Neither calculated nor measured, every value below is a machine-learned model's estimate of what the named method would find. Some random noise has been added.

Here the complex binding energy for neutral defects (isolated defects minus complex) for S on As's site next to interstitial Ag in zinc-blende GaAs (F-43m) is given by ML-predicted HSE06 hybrid DFT as 0.30 eV.
As for a substitutional arsenic impurity at the oxygen site paired with a cobalt interstitial defect (As_O–Coᵢ) in hexagonal lanthanum(III) oxide, the binding energy (positive if they attract) (between neutral defects) with ML-predicted HSE06 hybrid DFT comes out at about 3.5 eV.
For the Tl(0001)/KBr(001) (rock salt type) stack with an amount of oxygen equivalent to 1/4 ML between the layers (remark: not checked against measurements), ML-predicted r2SCAN meta-GGA gives the interfacial work of separation as 0.2 J m-2.
For CuAu(101) on Cu2O(111) (cuprite type) with magnesium at a coverage of 0.81 ML trapped beneath the film (remark: this method failed a lab check: a work of adhesion's change between two substrates), we find the ML-predicted r²SCAN+rVV10 work of separation (relaxed separated slabs minus the joined interface, per unit area, with the impurity on its preferred side) to be 2.00 J m-2.
The short answer is that the ML-predicted HSE06 hybrid DFT total binding energy for a single Zn2SV defect in α-germanium (remark: all defects neutral) is about 4.05 eV.
For the relaxed separation work (lower of the values for leaving the impurity on the film or on the substrate) for CuAu(101) on Zr-terminated ZrB2(0001) (aluminium diboride type) with 1.2e15 atoms/cm² of nitrogen between them (remark: this method has passed no lab check, and failed one on pairs that react), the ML-predicted r²SCAN+rVV10 value is 1.7 J m-2.
The ML-predicted HSE06 hybrid DFT value of the binding energy (positive if they attract) (between neutral defects) for a boron–fluorine defect pair (B_Sn–F_i) in cassiterite (tin dioxide) is 1.95 eV.
Our ML-predicted HSE06 hybrid DFT estimate of the association energy (energy cost of separating the pair) for neutral pair from neutral constituents for substitutional N on the Si site complexed with an interstitial Zn atom in zinc-blende SiGe (an ordered alloy) is 2.25 eV.
Note that the ML-predicted r2SCAN meta-GGA solute segregation energy (energy with the dopant at its preferred interface site less that with it in the semiconductor) for an interstitial niobium atom at the SiGe(001) face beneath a layer of Al0.6Hf0.4O1.7 (remark: an idealized interface; a learned potential made the glass) is -0.39 eV.
Question: For the Te monovacancy with the Ag_Te substitutional defect as its nearest neighbour in ML MoTe2, what is the complex binding energy (sum of the two neutral formation energies minus that of the neutral pair) in ML-predicted HSE06 hybrid DFT? Answer: 0.1 eV.
The ML-predicted HSE06 hybrid DFT result for the Eb (neutral defects, positive if bound) of a F–vacancy defect pair (F(i)–Vac(O)) in A-La2O3 is 6.0 eV.
Property: binding energy of the complex (neutral defects, energy released on pairing); system: interstitial C next to interstitial Zn in zinc-blende SiGe (F-43m, an ordered alloy); ML-predicted HSE06 hybrid DFT value: 1.60 eV.
According to ML-predicted r2SCAN meta-GGA, the segregation energy (dopant energy at the best interface site minus that inside the semiconductor) for substitutional zinc on the Si site at an interface site in the Tm/SiGe(110) stack (remark: an idealized interface) equals -1.5 eV.
Within the ML-predicted r2SCAN meta-GGA approximation, the dopant segregation energy for a single chromium interstitial at the interface that SiGe3(001) forms with Hf0.7Ga0.3O1.85 (remark: an idealized interface; a learned potential made the glass) takes the value -0.4 eV.
ML-predicted HSE06 hybrid DFT predicts the binding energy of the complex (neutral pair from neutral constituents, isolated defects minus complex) for a complex of Si-site H and interstitial F (H_Si–F_i) in zinc blende SiGe (ordered alloy structure) to be 1.6 eV.
The entry for one platinum atom in an interstitial position at the ErLaO3/Si(001) interface (remark: an idealized interface; a learned potential made the glass) records the ML-predicted r2SCAN meta-GGA minimum segregation energy (interface minus semiconductor interior, at the most favourable site) as -0.58 eV.
Checked the ML-predicted HSE06 hybrid DFT overall cluster binding energy (all species neutral, positive when more stable than the fully separated parts) for the CAs3V complex in diamond cubic Si (Fd-3m) and got 5.81 eV.
